Predictions of a model fitted to DFT

ML-r2SCAN meta-GGA run on NaGaGe2P4 [Pc] finished: predicted band gap = 1.2 eV
ML-r2SCAN meta-GGA run on SiO2/HfO2 (amorphous, oxide dipole layer with Ce/Pr = 75/25) (remark: a learned potential made the glass; this method failed a lab check; the HfO2 is largely crystalline) finished: V_t shift = -0.50 V
ML-r2SCAN meta-GGA run on Ir2Si/AlN(0001) finished: interfacial energy σ = 1.8 J/m^2
ML-r²SCAN+rVV10 run on amorphous Si31Se51Al18 (remark: a learned potential made the glass) finished: Young's modulus E = 34 GPa
ML-r2SCAN meta-GGA run on Pd2As2O7(10-1) [C2/c], from the bulk band edges finished: valence band maximum below the vacuum level = 6.7 eV
ML-r²SCAN+rVV10 run on CsLiTeS3 [P213] finished: modulus of elasticity in shear = 8 GPa
an ML model of the study of a defect (r²SCAN+rVV10, against HSE06's band edges) run on InGa7Sb8 [F-43m], interstitial H (remark: further charges may be stable) finished: mid-gap defect formation energy in the most favourable chemical-potential limit = 2.0 eV
ML-r²SCAN with hybrid band edges run on amorphous Sc0.7Zr0.3ON0.43/GaN gate stack (remark: a learned potential made the glass; this method failed a lab check) finished: conduction-edge offset (Sc0.7Zr0.3O1N0.43 relative to GaN) = 1.0 eV
ML-r2SCAN meta-GGA run on O3Ir(10-11) [P63/mmc] finished: WF = 6.6 eV
ML-r²SCAN, quasi-harmonic to first order run on Ba2Nd3Sc4Rh3O17 [P-1] finished: r2SCAN-calculated average linear thermal expansivity at T = 300 K = 8 ppm/°C
ML-r2SCAN meta-GGA run on MgIn on GaN(10-10) finished: interfacial energy σ = 0.6 J/m^2
ML-r²SCAN+rVV10 run on SrTe2As2 [R-3m], Te and Sr on each other's sites, charge: 0 finished: formation energy of a close antisite pair = 2.6 eV